Estimates for ideal, clean interfaces

Crystal	Theory	Work of interfacial separation [J m⁻²]
Ibam V6Si5(110) on I4/mmm MoSi2(001)	surrogate r2SCAN+rVV10	3.43
C2/m As2Te3(201) on P42/nmc HfO2(001)	surrogate r2SCAN+rVV10	0.28
tungsten disilicide (110) on a TiRu (110) substrate	surrogate r2SCAN+rVV10	4.73
R-3c Al2O3(0001) on P-3m1 CaMg2Sb2(0001)	surrogate r2SCAN+rVV10	2.36
MgMoN2 (10-12) on a PZT 50/50 (110) [perovskite (100)] substrate	surrogate r2SCAN+rVV10	1.89
Fm-3m LuS(100) on I4/mcm Hf2Si(101)	surrogate r2SCAN+rVV10	1.83
Im-3m Cs(110) on P4/nmm CuMnAs(001)	surrogate r2SCAN+rVV10	0.94
Na2PtO2 (001) on a lithium hexafluorozirconate (10-10) substrate	surrogate r2SCAN+rVV10	0.68